Sr4As2S(100) in P-1 was studied in ML-r²SCAN+rVV10, where its ionization potential (IP) equals 3.3 eV. Within ML-r²SCAN+rVV10, InLi5Se4(110) in P213 is found to have an ionization potential (IP) of 5.5 eV. Within ML-r²SCAN, NbCrYCaO6(110) in Pc is found to have an ionization potential (IP) of 3.2 eV. Within ML-r²SCAN, Rh2NiMgO5(001) in P1 is found to have an ionization potential (IP) of 4.4 eV. MgBa2TeO6(0001) in R-3 was studied in ML-r²SCAN, where its ionization potential (IP) equals 4.2 eV. Within ML-r²SCAN, HfInSbO6(110) in P42nm is found to have an ionization potential (IP) of 7.5 eV. CrSbP2O8(111) in P21/m was studied in ML-r²SCAN+U, where its ionization potential (IP) equals 7.2 eV. TlSi4P(100) in C2 was studied in ML-r²SCAN, where its ionization potential (IP) equals 4.3 eV. Within ML-r²SCAN, Bi12Sc8Ba5O35(21-34) in R3m is found to have an ionization potential (IP) of 4.7 eV. The (001) surface of BaAu3GaS4 in P-1 was studied in ML-r²SCAN+rVV10, where its ionization potential (IP) equals 5.1 eV. Within ML-r²SCAN, CaRb6O4(110) in I4/mcm is found to have an ionization potential (IP) of 1.7 eV. Mn5Si2O10(010) in P21/c was studied in ML-r²SCAN+U, where its ionization potential (IP) equals 5.4 eV. Within ML-r²SCAN, Zr2MnK2Se6(001) in C2/m is found to have an ionization potential (IP) of 2.1 eV. SnCaSr(103) in P4/nmm was studied in ML-r²SCAN, where its ionization potential (IP) equals 2.8 eV. Hf4Li12K3CsO16(001) in I4/m was studied in ML-r²SCAN, where its ionization potential (IP) equals 3.6 eV. Within ML-r²SCAN+U+rVV10, Fe2O13As4(132) in C2/c is found to have an ionization potential (IP) of 8.1 eV.